Estimated by a model fitted to DFT

Fm-3m HgF2(100) on I-42m Cu2CdSiTe4(001) by ML-r²SCAN+rVV10 → work of separation 0.65 J/m²
P63/mmc LaSeF(0001) on P21/c NdPO4(001) by ML-r²SCAN+rVV10 → work of separation 0.94 J/m²
Ti8Se3(001)/Ru(10-10) junction by ML-r²SCAN+rVV10 → work of separation 4.42 J/m²
TlBiS2(10-11)/Ca2PI(0001) junction by ML-r²SCAN+rVV10 → work of separation 0.32 J/m²